# Estimates from a network trained on simulations for real and hypothetical materials (not first-principles results)

Calculations on Lu2Mo2C3 [C2/m] with ML-r2SCAN yield a room-temperature resistivity of 51 μΩ cm.

With ML-r2SCAN, we obtain for MgGa [#63] a room-temperature resistivity of 13.6 μΩ cm.

With ML-r2SCAN, we obtain for La3Rh8W6 [Cmcm] a room-temperature resistivity of 99 μΩ cm.

With ML-PBEsol, we obtain for YRu$_{2}$Si$_{2}$ [#139] a room-temperature resistivity of 14.1 μΩ cm.